Estimates, from a fitted model

For each compound: ML-estimated bulk modulus B [GPa]; ML-estimated thermal conductivity [W/(m K)]
cubic MgS₀.₄₈Se₀.₅₂ (F4̄3m): 59 8.0
RbLi₀.₄Na₀.₆Br₂: 16.1 0.77
PCo₁.₉₂Pd₀.₀₈: 200 3.47
HoAlFeCo: 108 12.7
Rb₀.₀₈Tl₀.₉₂AsO₃: 36.3 1.35
PrPd₃Al: 116 23.4
cubic HPt (Fm3̄m): 217 43.8
NdV2P2: 110 13.5
Mo₃Ga₂I₈: 20.1 1.30
hexagonal Al₃Re₇ (P6₃mc): 284 26.4
K₂SeO₃: 24.7 1.44
LiCu₂O₃: 81 5.9
Mg2YbAs2: 55 3.57
LiP(GeO₃)₂: 61 2.95
Rb2PdGa14As: 52 13.9
Ta₃Sb₀.₇Ga₀.₃: 192 7.3